Properties predicted by machine learning for real and hypothetical materials.

* rhombohedral MoNiBa2O6 (space group R-3m), (0001) surface plane: ML-DFT-r2SCAN surface energy 0.8 J/m^2
* rhombohedral Hf3SiGe3TePb4O21 (space group R3m), at 300 K: ML-DFT-r2SCAN isotopically pure lattice thermal conductivity 1.5 W/m·K